According to ML-r2SCAN+rVV10, α-In2Se3 monolayer (tetrahedral In down) in contact with TiS2 has an energy per unit area to separate the interface into unrelaxed slabs of 0.2 J m-2. At the ML-r2SCAN+rVV10 level, C5H8LiPO4 (space group P1) (remark: without LO-TO splitting) shows a top zone-centre optical mode of 3347 cm⁻¹. At the ML-r2SCAN level, the Ta_Np + Np_Ta antisite pair in Np-Ta compound Np5Ta3 (space group Pbam) (charge: 0) shows a close anti-site pair energy of 0.5 eV. According to ML-r2SCAN, ScGa3N4 (space group Cm) has an isotropic average of the lattice thermal conductivity tensor at 300 K without isotopic disorder (phonon Boltzmann equation, r2SCAN meta-GGA) of 70 W m⁻¹ K⁻¹.